Neural-network predictions for real and hypothetical materials

When the (010) surface of RbInSb4 [C2] is calculated with ML-r2SCAN+rVV10, the valence band maximum below the vacuum level is 3.90 eV.